Values estimated by a neural network for real and hypothetical materials (not calculations):

At the ML-r2SCAN+rVV10 level, Na3WN3 (P213) shows an effective mass of electrons of 0.99 m_0.
According to ML-r2SCAN+rVV10, NpRh$_{2}$Tl$_{2}$S$_{6}$ (C2/m, monoclinic) has an effective mass of electrons of 0.97 m_0.
According to ML-r2SCAN+U, MgNiSiO4 (Pnma) has an effective mass of electrons of 13.2 m_0.
According to ML-r2SCAN+rVV10, TlIH (C2, monoclinic) has an effective mass of electrons of 0.43 m_0.